Estimates for ideal, clean interfaces

{"formula": "Pm-3m ZrRu(110) on Pnma PdSi(111)", "xc": "ML-predicted r2SCAN+rVV10", "ideal work of separation [J/m2]": 3.86}
{"formula": "tantalum phosphide (001)/molybdenum(100)", "xc": "ML-predicted r2SCAN+rVV10", "ideal work of separation [J/m2]": 4.83}
{"formula": "In(101) on SiO2(100) (rutile structure)", "xc": "ML-predicted r2SCAN+rVV10", "remark": "this method failed a lab check: a work of adhesion's change between two substrates", "ideal work of separation [J/m2]": 0.33}
{"formula": "Zr3O(0001)/indium(101)", "xc": "ML-predicted r2SCAN+rVV10", "ideal work of separation [J/m2]": 3.01}
{"formula": "hafnium carbide (100)/lanthanum tristannide (110)", "xc": "ML-predicted r2SCAN+rVV10", "ideal work of separation [J/m2]": 1.57}
{"formula": "nickel subsulfide (10-11)/NbRh3(110)", "xc": "ML-predicted r2SCAN+rVV10", "ideal work of separation [J/m2]": 2.83}
{"formula": "nickel monoboride (010)/lead fluoride (111)", "xc": "ML-predicted r2SCAN+rVV10", "remark": "this method failed a lab check: work of separation", "ideal work of separation [J/m2]": 0.71}
{"formula": "magnesium aluminate (100)/lithium orthotantalate (001)", "xc": "ML-predicted r2SCAN+rVV10", "ideal work of separation [J/m2]": 1.74}